hexagonal CaMgAsH (#186) by ML-r2SCAN+rVV10 → estimated band gap 2.03 eV
orthorhombic titanium hafnium oxide TiHf7O16 (#71) by ML-r²SCAN → mean linear thermal expansion at 300 K 6.1 ppm/K
V2O5 (Pnma), P on V's site by an ML model of the study of a defect (r2SCAN+rVV10, against HSE06's band edges) (remark: further charges may be stable) → defect's formation energy in mid-gap, under the growth that favours it 1.20 eV
trigonal silicon nitride (10-10) on trigonal silica(10-11), fit 2 by ML-r2SCAN+rVV10 (remark: this method failed a lab check) → work of separation 3.59 J/m²
tetragonal francium potassium tantalum telluride FrK2TaTe4 (#121) by ML-r2SCAN and r2SCAN+rVV10 → static dielectric constant 7.6
V9CoSnIr3O27 (C2) by ML-r2SCAN+U → estimated band gap 0.73 eV
tetragonal ScSeF (#129) by ML-r²SCAN → static dielectric constant 22.0
fcc lead(100) contact on orthorhombic Bi2TeO5(100) by ML-r2SCAN+rVV10 with HSE06 band edges (remark: this method failed a lab check) → electron barrier 0.45 eV
monoclinic MgZn4Ga2Te5S3 (#8) by ML-r2SCAN+rVV10 (remark: without LO-TO splitting) → highest zone-center phonon frequency 360 cm⁻¹
Cu3Au(111) on NaCl(001) (rock salt structure) by ML-r2SCAN+rVV10 with HSE06 band edges → electron barrier 3.18 eV
rhenium trioxide (110) with a CuZn(110) overlayer by ML-r2SCAN+rVV10 (remark: this method failed a lab check) → work of separation 0.83 J/m²
cubic silicon(110)/cubic copper niobium sulfide (100) heterojunction by ML-r2SCAN+rVV10 with HSE06 band edges → valence offset (film less substrate) 0.96 eV
tetragonal Na2WO2F4 (#119) by ML-r²SCAN → hole mass 8.5 m_e
monoclinic strontium bismuth oxide SrBi2O4 (#12), Li replacing Sr by ML-r2SCAN+rVV10 with HSE06 band edges (remark: further charges may be stable) → transition level above valence band (0/-1) 1.00 eV
orthorhombic Ru4Si3(010) contact on orthorhombic ruthenium diphosphide (010) by ML-r2SCAN+rVV10 with HSE06 band edges (remark: this method failed a lab check) → electron barrier -0.06 eV
hexagonal intermetallic YMn3Zn6Co21 (#191) by ML-r²SCAN → formation energy -0.02 eV per atom
monoclinic indium tin sulfide In2SnS4 (#12), (110) surface, from the bulk band edges by ML-r²SCAN → ionization potential 4.95 eV
monolayer MoSSe (S side down)/indium(101) by ML-r2SCAN+rVV10 → unrelaxed work of separation 0.49 J/m²
orthorhombic Co3BO6 (#62) by ML-r2SCAN+U → hole mass 5.5 m_e
tetragonal lanthanum indium carbide La9In3C2 (#123) by ML-r²SCAN → bulk modulus 48.2 GPa
orthorhombic sodium niobium sulfide NaNbS6 (#63), Cu replacing S by ML-r2SCAN+rVV10 with HSE06 band edges (remark: further charges may be stable) → transition level above valence band (0/-1) 1.03 eV
Ca3F5I (Cmmm) by ML-r2SCAN+rVV10 → hole mass 1.57 m_e
monoclinic TlSiSn4Te2Se3 (#3) by ML-GW (G0W0@HSE06) → estimated band gap 0.94 eV
amorphous Zn69In22Al9 oxide by ML-r²SCAN (remark: a learned potential made the glass) → static dielectric constant 12.9
SnGeSb glass (atomic ratio Sn:Ge:Sb = 73:12:15) by ML-r2SCAN+rVV10 (remark: a learned potential made the glass) → formation energy 0.15 eV/atom
orthorhombic intermetallic Sc2Rh5Ga4 (#69) by ML-r²SCAN → estimated band gap 0.00 eV
monoclinic cesium thallium antimonide Cs3TlSb2 (#12), Cs-on-Tl antisite defect by ML-r2SCAN with HSE06 band edges (remark: further charges may be stable) → transition level above valence band (+1/0) 0.30 eV
monolayer bismuth oxychloride/lead(100) by ML-r2SCAN+rVV10 → unrelaxed work of separation 0.25 J/m²
monoclinic scandium rhenium technetium oxide Sc6ReTcO12 (#14) by ML-HSE06 → estimated band gap 1.58 eV
tetragonal indium beryllium boride In5Be4B2 (#139) by ML-r²SCAN → bulk modulus 71 GPa
a-SiO2/crystalline Hf3TaC4 interface by ML-r²SCAN (remark: a learned potential made the glass; this method failed a lab check) → effective work function 3.96 eV
cubic Tc (technetium) (#225), Au at infinite dilution by ML-r²SCAN → heat of solution from its element 0.60 eV